Values estimated by a neural network (not first-principles results):

Within an ML model of a dielectric-dependent hybrid with spin–orbit coupling, the junction between β-Al0.25In0.25Ga1.5O3 and β-Al0.75In0.5Ga0.75O3, pseudomorphic on β-AlIn0.5Ga0.5O3(010) (remark: this method failed a lab check) is found to have a conduction band lineup (β-Al0.75In0.5Ga0.75O3 measured from β-Al0.25In0.25Ga1.5O3) of 0.01 eV.
Within an ML model of a dielectric-dependent hybrid with spin–orbit coupling, the junction between PbTiO3 and Ba0.5Pb0.5TiO3, pseudomorphic on SrTiO3(001) (remark: this method failed a lab check) is found to have a conduction band lineup (Ba0.5Pb0.5TiO3 measured from PbTiO3) of -0.08 eV.
Within an ML model of a dielectric-dependent hybrid with spin–orbit coupling, β-Al1.25In0.25Ga0.5O3/β-Al0.75Ga1.25O3 on β-Al1.5In0.25Ga0.25O3(010) (remark: this method failed a lab check) is found to have a conduction band lineup (β-Al0.75Ga1.25O3 measured from β-Al1.25In0.25Ga0.5O3) of 0.08 eV.
the junction between LaGaO3 and Sr0.5Pb0.5Hf0.5Ge0.5O3, pseudomorphic on Ba0.5Sr0.5TiO3(001) was studied in an ML model of a dielectric-dependent hybrid with spin–orbit coupling (remark: this method failed a lab check), where its conduction band lineup (Sr0.5Pb0.5Hf0.5Ge0.5O3 measured from LaGaO3) equals -0.59 eV.
Within an ML model of a dielectric-dependent hybrid with spin–orbit coupling, the junction between NaTa0.25Sb0.75O3 and KTaO3, pseudomorphic on SrTiO3(001) (remark: this method failed a lab check) is found to have a conduction band lineup (KTaO3 measured from NaTa0.25Sb0.75O3) of -0.06 eV.
Within an ML model of a dielectric-dependent hybrid with spin–orbit coupling, β-Ga2O3/β-Al0.25Ga1.75O3 on β-Al0.5Ga1.5O3(001) (remark: this method failed a lab check) is found to have a conduction band lineup (β-Al0.25Ga1.75O3 measured from β-Ga2O3) of 0.20 eV.
β-In0.25Ga1.75O3/β-AlGaO3 on β-In2O3(001) was studied in an ML model of a dielectric-dependent hybrid with spin–orbit coupling (remark: this method failed a lab check), where its conduction band lineup (β-AlGaO3 measured from β-In0.25Ga1.75O3) equals 0.82 eV.
the junction between β-Al1.25In0.25Ga0.5O3 and β-Al0.75In0.5Ga0.75O3, pseudomorphic on β-Al0.5Ga1.5O3(001) was studied in an ML model of a dielectric-dependent hybrid with spin–orbit coupling (remark: this method failed a lab check), where its conduction band lineup (β-Al0.75In0.5Ga0.75O3 measured from β-Al1.25In0.25Ga0.5O3) equals -0.66 eV.
Within an ML model of a dielectric-dependent hybrid with spin–orbit coupling, the junction between β-Al1.5In0.5O3 and β-Al0.5In0.5GaO3, pseudomorphic on β-Al0.25Ga1.75O3(010) (remark: this method failed a lab check) is found to have a conduction band lineup (β-Al0.5In0.5GaO3 measured from β-Al1.5In0.5O3) of -0.93 eV.
Within an ML model of a dielectric-dependent hybrid with spin–orbit coupling, β-Al0.5Ga1.5O3/β-Al0.75In0.5Ga0.75O3 on β-Ga2O3(010) (remark: this method failed a lab check) is found to have a conduction band lineup (β-Al0.75In0.5Ga0.75O3 measured from β-Al0.5Ga1.5O3) of -0.52 eV.
Within an ML model of a dielectric-dependent hybrid with spin–orbit coupling, the junction between SrZr0.25Sn0.75O3 and LaGa0.25Sc0.75O3, pseudomorphic on KTa0.75Nb0.25O3(001) (remark: this method failed a lab check) is found to have a conduction band lineup (LaGa0.25Sc0.75O3 measured from SrZr0.25Sn0.75O3) of 1.54 eV.
the junction between NaTa0.25Sb0.75O3 and SrSn0.5Ti0.5O3, pseudomorphic on KNbO3(001) was studied in an ML model of a dielectric-dependent hybrid with spin–orbit coupling (remark: this method failed a lab check), where its conduction band lineup (SrSn0.5Ti0.5O3 measured from NaTa0.25Sb0.75O3) equals 1.80 eV.